Surrogate-model predictions

Crystal, Method, Remark, Work of separation [J/m²]
CoSi₂ (110)/HfB₁₂ (111), ML-predicted r²SCAN+rVV10, -, 4.07
tetragonal MoO₂ (001)/Be (10-10), ML-predicted r²SCAN+rVV10, -, 2.25
In (110)/ScNbO₄ (010), ML-predicted r²SCAN+rVV10, this method failed a lab check: work of separation, 0.43
Fm-3m LiI(111) on P63/mmc LaSeF(0001), ML-predicted r²SCAN+rVV10, -, 1.07
CoAl (110)/MoSi₂ (001) (molybdenum disilicide structure) interface, ML-predicted r²SCAN+rVV10, "this method has passed no lab check, and failed one on pairs that react", 3.83
Na₂PtO₂ (001)/MgAl₂O₄ (110), ML-predicted r²SCAN+rVV10, -, 1.32
Os (0001)/N-terminated TaN (10−12) (tungsten carbide structure) interface, ML-predicted r²SCAN+rVV10, "this method has passed no lab check, and failed one on pairs that react", 3.13
Sb₂Te₂Se (0001)/Rb₂O (111), ML-predicted r²SCAN+rVV10, -, 0.34
BaNbO₃ (100)/Nb₃Au (100), ML-predicted r²SCAN+rVV10, -, 2.64
I4/mmm Pa(101) on Fddd TiGe2(111), ML-predicted r²SCAN+rVV10, -, 3.27
Ru (10-10)/W₂C (101), ML-predicted r²SCAN+rVV10, -, 5.17
Pnma SrNbO3(101) on Fm-3m CaS(100), ML-predicted r²SCAN+rVV10, this method failed a lab check: work of separation, 1.69